Properties predicted by machine learning for real and hypothetical materials

Compound	Symmetry	System	Method	Remark	Result
MgCrO4	Cmcm	Al on Mg's site	ML-HSE06 hybrid DFT	further charges may be stable	(1+/0) thermodynamic transition level above the valence band edge 2.70 eV
Zn2Be3Si5N10	I-4	-	ML-r2SCAN meta-GGA	-	estimated band gap E_g 4.04 eV